the RuSnMg₂N₄ (110) surface (Pmn2₁, no. 31) was studied in ML-DFT-r2SCAN, where its height of occupied surface states above the valence-band maximum (VBM) equals 0.168 eV.